crystal & space group & system & method & result \\
\hline
Zn$_{3}$Cr$_{6}$Fe$_{2}$B$_{10}$ & Fdd2 & - & ML-r²SCAN & predicted band gap 0.0 eV \\
Mg$_{2}$PdF$_{8}$(021) surface & C2/m & from the bulk band edges & ML-r²SCAN & ionization energy 10.1 eV \\
Mg3Al9Si5 & P-31m & - & ML-PBEsol & phonon-limited resistivity at 300 K 16 μΩ cm \\
Rh(111) coating on LaPO$_{4}$(010) & - & - & ML-r2SCAN+rVV10 with HSE06 band edges & electron barrier 4.0 eV \\